Surrogate-model predictions

compound; space group; case; method; result
zircon-type HfSiO₄; -; vacancy–vacancy defect pair (Vac_Hf–Vac_Hf); ML-predicted HSE06; E_bind for EF at midgap (energy released on pairing) -2.78 eV
rutile SnO2; P42/mnm; Si on Sn's site next to Ti on Sn's site; ML-HSE06; E_bind for EF at the VBM (energy released on pairing) 0.24 eV